- AgCu2TaTe4 in P-42m, #111, (001) facet: ML-r2SCAN meta-GGA valence band maximum below the vacuum level 4.3 eV
- Rb4Au2VAsSe8 in P-3m1, #164, (01-11) facet: ML-r²SCAN+rVV10 valence band maximum below the vacuum level 4.3 eV
- Na9Ag3BiTa3O16 in R3m, #160, (11-20) facet: ML-r2SCAN meta-GGA valence band maximum below the vacuum level 3.5 eV
- Mg2Al2Se3Te2 in P-3m1, #164, (0001) facet: ML-r²SCAN+rVV10 valence band maximum below the vacuum level 5.0 eV
- Cs3AuPb2Sb2 in Pmmn, #59, (110) facet: ML-r²SCAN+rVV10 valence band maximum below the vacuum level 2.4 eV
- Be2AlO2N in Cmc2_1, #36, (100) facet: ML-r2SCAN meta-GGA valence band maximum below the vacuum level 6.2 eV
- Ga2ZnSiTe2S2 in C2, #5, (100) facet: ML-r2SCAN meta-GGA valence band maximum below the vacuum level 5.3 eV
- ordoñezite (ZnSb2O6), (211) facet: ML-r2SCAN meta-GGA valence band maximum below the vacuum level 7.5 eV
- ordered Hg0.5Cd0.5Se in I-42d, #122, (102) facet: ML-r2SCAN meta-GGA valence band maximum below the vacuum level 5.7 eV
- Cu2CoAlO4 in P-3m1, #164, (10-10) facet: ML-r2SCAN meta-GGA valence band maximum below the vacuum level 4.8 eV
- CaP2O6 in Pbcn, #60, (010) facet: ML-r2SCAN meta-GGA valence band maximum below the vacuum level 8.4 eV
- K6Ba3Ra3Ce6As14 in Pccm, #49, (010) facet: ML-r²SCAN+rVV10 valence band maximum below the vacuum level 2.5 eV
- Ba2LaBO5 in I4/mcm, #140, (101) facet: ML-r2SCAN meta-GGA valence band maximum below the vacuum level 4.2 eV
- ScAl3O6 in P-1, (100) surface: ML-r2SCAN meta-GGA valence band maximum below the vacuum level 7.1 eV
- Na2InFeO7 in R3c, #161, (11-20) facet: ML-r²SCAN+rVV10 valence band maximum below the vacuum level 4.8 eV
- P2S5 in P4_12_12, #92, (100) facet: ML-r²SCAN+rVV10 valence band maximum below the vacuum level 6.3 eV
- Sr2ZnRhO6 in R-3, (2-1-16) surface: ML-r2SCAN meta-GGA valence band maximum below the vacuum level 5.5 eV
- Ba2Ti4Nb3TlBi4O24 in C2/c, #15, (021) facet: ML-r²SCAN+rVV10 valence band maximum below the vacuum level 5.9 eV
- Cu2Au2Se7 in P-1, #2, (221) facet: ML-r²SCAN+rVV10 valence band maximum below the vacuum level 5.2 eV
- KSeO3F in P-3m1, (0001) surface: ML-r2SCAN meta-GGA valence band maximum below the vacuum level 7.0 eV
- Ca3CoO6 in C2, #5, (100) facet: ML-r²SCAN+U+rVV10 valence band maximum below the vacuum level 4.6 eV
- Na6SbH2I in P2/m, #10, (001) facet: ML-r²SCAN+rVV10 valence band maximum below the vacuum level 3.2 eV
- Mg2ZnS3 in Cc, #9, (010) facet: ML-r2SCAN meta-GGA valence band maximum below the vacuum level 6.6 eV
- SrMg2(PSe4)2 in P-3, (10-11) surface: ML-r2SCAN meta-GGA valence band maximum below the vacuum level 5.8 eV
- Tl3AsS3 in Cm, #8, (010) facet: ML-r²SCAN+rVV10 valence band maximum below the vacuum level 4.9 eV
- TlSc2IO8 in Cmmm, #65, (111) facet: ML-r2SCAN meta-GGA valence band maximum below the vacuum level 6.9 eV
- Sn2Y2S7 in Fd-3m, #227, (110) facet: ML-r2SCAN meta-GGA valence band maximum below the vacuum level 5.7 eV
- PFeO4 in I-4, #82, (100) facet: ML-r2SCAN meta-GGA valence band maximum below the vacuum level 8.4 eV
- B22P3Se4 in P-3m1, #164, (20-21) facet: ML-r2SCAN meta-GGA valence band maximum below the vacuum level 5.7 eV
- Cs2S3 in Cmc2_1, #36, (010) facet: ML-r2SCAN meta-GGA valence band maximum below the vacuum level 3.1 eV
- GdWN3 in P21/m, (10-2) surface: ML-DFT (PBEsol) valence band maximum below the vacuum level 5.2 eV
- Bi2O3 in Pbcn, #60, (100) facet: ML-r2SCAN meta-GGA valence band maximum below the vacuum level 5.1 eV